Properties predicted by machine learning.

When KTa0.5Sb0.5O3/Ba0.5Ca0.5HfO3 on SrSnO3(001) is calculated with an ML model of a dielectric-dependent hybrid with spin–orbit coupling (remark: this method failed a lab check), the hole barrier from the first layer into the second is -0.01 eV. We ran ML-PBEsol on the (100) surface of Ba3Ta4O12 (I4/mmm) and found that its surface energy is 1.15 J/m2.